Machine-learning estimates, not calculations

estimated HSE06 run on quartz-type germanium oxide, pair made of a Li dopant on a Ge site and a Zr dopant on a Ge site finished: binding energy (positive if they attract) (between neutral defects) = 1.27 eV
ML-predicted HSE06 run on theta-aluminium oxide, pair made of a Ga dopant on an Al site and a Te dopant on an O site finished: binding energy (positive if they attract) (Ga_Al(0) + Te_O(+3) → Ga_Al–Te_O(+3)) = 0.3 eV
surrogate HSE06 run on zinc-blende Si0.5Ge0.5, pair made of an Al dopant on a Ge site and the H interstitial, chemically ordered alloy finished: binding energy (positive if they attract) (Al_Ge(-1) + H_i(-1) → Al_Ge–H_i(-2)) = -0.25 eV
estimated HSE06 run on hexagonal gallium(III) nitride, pair made of a Br dopant on a N site and a Ge dopant on a Ga site (remark: shallow levels aren't counted) finished: transition level above valence band (+3/+1) = 2.12 eV
ML-HSE06 run on wurtzite AlN (P63mc), Na on Al's site next to Zn on Al's site (remark: shallow levels aren't counted) finished: transition level above valence band (+1/0) = 0.39 eV
ML-estimated HSE06 run on 2H-WSe2 (P63/mmc), Nb on W's site next to Ta on W's site finished: binding energy (positive if they attract) (Nb_W(-1) + Ta_W(-1) + h⁺ → Nb_W–Ta_W(-1)) = -0.2 eV
estimated HSE06 run on sinoite (disilicon dinitride oxide), pair made of a La dopant on a Si site and a Sb dopant on a Si site finished: binding energy (positive if they attract) (La_Si(-1) + Sb_Si(+1) → La_Si–Sb_Si(0)) = 0.89 eV
ML-predicted HSE06 run on beta-Si3N4 (P63/m), Ti on Si's site next to Y on Si's site finished: binding energy (positive if they attract) (between neutral defects) = 0.25 eV
ML-HSE06 run on c-elemental silicon, pair made of substitutional Ag and substitutional B (remark: shallow levels aren't counted) finished: transition level above valence band (+1/0) = 0.08 eV
estimated HSE06 run on alpha-quartz silicon dioxide, pair made of an Al dopant on a Si site and a Li dopant on a Si site (remark: shallow levels aren't counted) finished: transition level above valence band (-2/-3) = 4.65 eV
ML-HSE06 run on 4H-carborundum, pair made of a Ge dopant on a Si site and an In dopant on a C site (remark: shallow levels aren't counted) finished: transition level below conduction band (0/-1) = 1.49 eV
estimated HSE06 run on diamond-cubic germanium (Fd-3m), pair made of substitutional O and substitutional Si finished: binding energy (positive if they attract) (O_Ge(-1) + Si_Ge(0) → O_Ge–Si_Ge(-1)) = 0.5 eV
ML-HSE06 run on monoclinic ZrO2 (P21/c), O on Zr's site next to Zn on Zr's site finished: binding energy (positive if they attract) (O_Zr(-3) + Zn_Zr(-2) → O_Zr–Zn_Zr(-5)) = -0.39 eV
estimated r²SCAN run on lanthanum(III) oxide (P-3m1), vacancy-assisted diffusion of substitutional Ta on La sites, hexagonal, q=-1 finished: migration barrier = 2.14 eV
surrogate HSE06 run on beta-gallia, pair made of a C dopant on an O site and a K dopant on a Ga site finished: binding energy (positive if they attract) (C_O(+1) + K_Ga(-2) → C_O–K_Ga(-1)) = 1.84 eV
ML-estimated HSE06 run on ferroelectric orthorhombic hafnium dioxide, pair made of an Y dopant on a Hf site and the Fe interstitial finished: binding energy (positive if they attract) (Y_Hf(-1) + Fe_i(+4) → Y_Hf–Fe_i(+3)) = 0.93 eV
ML-estimated HSE06 run on rock-salt magnesia, pair made of a Mg vacancy and the Ni interstitial finished: binding energy (positive if they attract) (v_Mg(0) + Ni_i(+2) → v_Mg–Ni_i(+2)) = 3.23 eV
ML-predicted r²SCAN run on scandium(III) oxide (Ia-3), Mo hopping between interstitial positions, bixbyite, q=+2 finished: migration barrier = 2.03 eV
estimated HSE06 run on zinc-blende AlAs (F-43m), Ca on Al's site next to interstitial Cr finished: binding energy (positive if they attract) (Ca_Al(-1) + Cr_i(0) → Ca_Al–Cr_i(-1)) = 0.25 eV
ML-predicted HSE06 run on CuAu-I ordered InGaAs2 (P-4m2), Si on Ga's site next to Ti on In's site, an ordered alloy finished: binding energy (positive if they attract) (between neutral defects) = -0.29 eV
estimated HSE06 run on tetragonal SrTiO3 (I4/mcm), Fe on Ti's site next to Na on Sr's site (remark: shallow levels aren't counted) finished: transition level above valence band (-2/-3) = 3.21 eV
surrogate HSE06 run on wurtzite zinc(II) oxide, pair made of a Nb dopant on a Zn site and a Zr dopant on a Zn site finished: binding energy (positive if they attract) (Fermi level at mid-gap) = -1.74 eV
ML-estimated HSE06 run on rutile stannic oxide (P4_2/mnm), pair made of a Ga dopant on a Sn site and a Si dopant on a Sn site finished: binding energy (positive if they attract) (Fermi level at mid-gap) = 0.12 eV
surrogate HSE06 run on h-BN (P63/mmc), I on N's site next to Ta on B's site finished: binding energy (positive if they attract) (I_N(+2) + Ta_B(+2) → I_N–Ta_B(+4)) = -1.63 eV